About these data: all values are estimated by a machine-learned model of the named method and are neither calculated nor measured. Some random noise has been added.

When Y on the Si sublattice as a nearest neighbour of Ta at an interstitial site in SiGe is treated with estimated HSE06, the neutral-state binding energy is about 2.1 eV.
The table lists the estimated HSE06 association energy (energy released on pairing, with all species neutral) for W at a site normally held by Si immediately neighbouring one Nb atom in place of a host Ge atom in SiGe (F-43m) as 1.7 eV.
Property: neutral complex binding energy; system: the Be-on-Si substitution directly beside Au at a site normally held by Si in SiGe (F-43m); estimated HSE06 value: 0.55 eV.
Property: pair binding strength (energy by which the neutral pair lies below its separate neutral constituents); system: the Sc interstitial directly beside the Ta interstitial in Si (Fd-3m); estimated HSE06 value: 1.2 eV.
